Compound & Space group & Case & Theory & Remark & Defect formation energy at mid-gap [eV] \\
\hline
BAs & F-43m & Si substitutional on B, growth conditions most conducive to defect formation & ML-r2SCAN with HSE06 band edges & further charges may be stable & 1.81 \\